amorphous Sb55Mg45 oxynitride with 38% N by ML-r2SCAN (remark: a learned potential made the glass) => formation energy -1.53 eV/atom
Ge10Zn7 in No. 43, silicon substitutional on germanium (Si_{Ge}) by ML-DD-RSH-CAM (remark: further charges may be stable) => transition level above valence band (+1/0) 0.01 eV